Rough figures, taken from calculations and perturbed at random.

We report the approximate r²SCAN interstitial energy in the In0.5Al0.5As interior with respect to the main interface site for an interstitial chlorine atom at the interface of In0.5Al0.5As grown on (001)-oriented InP (impurity sheet density 1.43×10¹⁴ cm⁻²) (remark: a nearly equal site gives another shift) as about -0.1 eV.
System: Si-site Ti complexed with a missing N atom (Ti(Si)–v(N)) in β-silicon nitride; functional: approximate HSE06; binding energy E_b for (Ti(Si)–v(N))^3+ formed from Ti(Si)^0 + v(N)^3+ (positive if bound): 0.67 eV.
Using approximate HSE06, we find that the ΔE_seg (AlN bulk → interface) for As in place of N at the interface of AlN on GaN(0001) (2.85×10¹⁴ per cm²) is about -1.34 eV.
For the binding energy E_b for (F(O)–Hf(Al))^- formed from F(O)^- + Hf(Al)^0 (positive if bound) of O-site F complexed with Al-site Hf (F(O)–Hf(Al)) in alpha-alumina (R-3c, No. 167), approximate r²SCAN yields about 2.10 eV.
Within the approximate r2SCAN+rVV10 approximation, the W_sep for tetragonal ScVO4(100)/rhombohedral NaYS2(0001) takes the value 0.1 J/m².
